Values estimated by a neural network for materials that may not exist

Q: What does ML-r2SCAN meta-GGA give for Sr$_{9}$Mg$_{2}$NbSb$_{3}$N$_{6}$ [Cc]?
A: The volume is 24.4 A^3/atom.

Task: estimate the ML-r2SCAN meta-GGA result for Tl2Mo9S11 [R-3].
Answer: maximum plasma energy ħω_p 1.15 eV

Q: What does ML-r2SCAN meta-GGA give for Ti$_{2}$Ta$_{2}$O$_{9}$ [Cmcm]?
A: The crystal density is 5.87 g/cm³.

Task: estimate the ML-r2SCAN meta-GGA result for NbCrSi [P-62m].
Answer: K/μ 1.58